Machine-learning estimates, not calculations

Calculations on R-3m B6As(10-11) on I4/mmm Sr2ZnN2(110) with ML-estimated r2SCAN+rVV10 yield a work of separation W$_{sep}$ of 1.68 J/m².

Calculations on the Ni (110)/Cu$_3$Al (100) interface with ML-estimated r2SCAN+rVV10 yield a work of separation W$_{sep}$ of 3.67 J/m².

With ML-estimated r2SCAN+rVV10, we obtain for Zn(0001) on ZrSiO4(100) (zircon structure) (remark: this method failed a lab check: a work of adhesion's change between two substrates) a work of separation W$_{sep}$ of 0.57 J/m².

With ML-estimated r2SCAN+rVV10, we obtain for Ibam Ti6Ge5(010) on Cmcm TiSi2(021) a work of separation W$_{sep}$ of 3.09 J/m².

With ML-estimated r2SCAN+rVV10, we obtain for the Nb$_2$C (100)/B (01$\bar{1}$2) interface (remark: this method failed a lab check: work of separation) a work of separation W$_{sep}$ of 4.16 J/m².

With ML-estimated r2SCAN+rVV10, we obtain for the V$_3$Si (100)/Ni$_5$Ge$_3$ (100) interface a work of separation W$_{sep}$ of 5.4 J/m².

With ML-estimated r2SCAN+rVV10, we obtain for the HfRu (100)/CoSi$_2$ (110) interface a work of separation W$_{sep}$ of 4.67 J/m².

With ML-estimated r2SCAN+rVV10, we obtain for the TiN (100)/CuAlS$_2$ (110) interface (remark: this method failed a lab check: work of separation) a work of separation W$_{sep}$ of 0.76 J/m².

Calculations on the FePt (001)/SrF$_2$ (111) interface with ML-estimated r2SCAN+rVV10 (remark: this method failed a lab check: work of separation) yield a work of separation W$_{sep}$ of 0.61 J/m².

With ML-estimated r2SCAN+rVV10, we obtain for the Bi (01$\bar{1}$5)/Pd$_3$Te$_2$ (110) interface a work of separation W$_{sep}$ of 1.39 J/m².

Calculations on the LiGa (100)/SrSn$_2$As$_2$ (0001) interface with ML-estimated r2SCAN+rVV10 yield a work of separation W$_{sep}$ of 0.59 J/m².

Calculations on the Tc (0001)/V$_3$Sb (110) interface with ML-estimated r2SCAN+rVV10 yield a work of separation W$_{sep}$ of 5.52 J/m².

Calculations on the YbSi$_2$ (10$\bar{1}$1)/KNbO$_3$ (010) interface with ML-estimated r2SCAN+rVV10 (remark: this method failed a lab check: work of separation) yield a work of separation W$_{sep}$ of 1.42 J/m².

Calculations on P-62m TaN(10-10) on Fm-3m HoS(100) with ML-estimated r2SCAN+rVV10 yield a work of separation W$_{sep}$ of 2.47 J/m².

Calculations on the Mg (0001)/Mn$_2$Au (110) interface with ML-estimated r2SCAN+rVV10 yield a work of separation W$_{sep}$ of 1.99 J/m².

With ML-estimated r2SCAN+rVV10, we obtain for the Sc$_2$O$_2$S (0001)/SnO$_2$ (110) interface a work of separation W$_{sep}$ of 1.14 J/m².

With ML-estimated r2SCAN+rVV10, we obtain for Fdd2 PdF4(100) on C2/m As2Te3(100) a work of separation W$_{sep}$ of 1.12 J/m².

Calculations on P6/mmm TaB2(10-12) on Pm-3m TiRe(110) with ML-estimated r2SCAN+rVV10 yield a work of separation W$_{sep}$ of 4.93 J/m².

With ML-estimated r2SCAN+rVV10, we obtain for the Al (100)/LuS (100) interface a work of separation W$_{sep}$ of 1.42 J/m².

With ML-estimated r2SCAN+rVV10, we obtain for the SrPd$_2$ (100)/BaZnOS (010) interface (remark: this method failed a lab check: work of separation) a work of separation W$_{sep}$ of 1.1 J/m².

Calculations on the NiSb$_2$ (010)/ZnAs$_2$ (100) interface with ML-estimated r2SCAN+rVV10 (remark: this method failed a lab check: work of separation) yield a work of separation W$_{sep}$ of 0.66 J/m².

With ML-estimated r2SCAN+rVV10, we obtain for Cmcm ZrSi2(010) on Pm-3m RuAl(100) a work of separation W$_{sep}$ of 6.49 J/m².

With ML-estimated r2SCAN+rVV10, we obtain for the Sc$_3$InN (110)/CoSi (100) interface a work of separation W$_{sep}$ of 2.81 J/m².

Calculations on the Ag (111)/AgScO$_2$ (0001) interface with ML-estimated r2SCAN+rVV10 (remark: this method failed a lab check: work of separation) yield a work of separation W$_{sep}$ of 1.66 J/m².